Estimates from a network trained on simulations (not calculations).

Zn2Hf2Ir3 in R-3m by ML-DFT (r2SCAN) => mean sound speed 2.1 km/s
O-terminated diamond(001)–Zr$_3$Ir interface by ML-r²SCAN with HSE06 band edges (remark: this method failed a lab check) => hole barrier 1.9 eV
AlSc$_2$C MAX phase by ML-DFT (r2SCAN) => states at Fermi level 0.43 per eV per atom
ZrInZnAs$_3$ in Cm, Zr$_\text{In}$ by ML-r²SCAN+rVV10 with HSE06 band edges (remark: further charges may be stable) => transition level below conduction band (+1/0) 0.0 eV
Hg$_{25}$H$_{24}$S$_3$I$_4$N$_{10}$O$_9$ in P-1 by ML-r²SCAN+rVV10 => distance to the next conduction band 0.6 eV
In$_2$Bi$_3$Te$_4$Pb$_8$Se$_2$ in P2/m by ML-r²SCAN+rVV10 => daylight through a 10 nm film 13 %
Zn3Cu3(PO4)4 in P21/c by ML-DFT (r2SCAN) => gap slope with pressure 0 meV/GPa
CaAu8 in I4/mmm, neutral Au vacancy by ML-DFT (r2SCAN) => change of the net moment by a vacancy 0.00 μB